Machine-learning estimates, not calculations

Task: estimate the ML-r2SCAN+rVV10 result for P42/mnm FeGa3(001) on P4/nmm LaCuOS(001).
Answer: work of interfacial separation 1.98 J m⁻²

Task: estimate the ML-r2SCAN+rVV10 result for Au(111) with a Co2MnSi(110) overlayer.
Answer: work of interfacial separation 2.85 J m⁻²

Task: estimate the ML-r2SCAN+rVV10 result for Na2PtO2(001) with a BiPO4(10-10) overlayer.
Answer: work of interfacial separation 0.68 J m⁻²

Q: What does ML-r2SCAN+rVV10 give for Si(111) with a TiW(100) [bcc (100)] overlayer (remark: this method failed a lab check: work of separation)?
A: The work of interfacial separation is 4.34 J m⁻².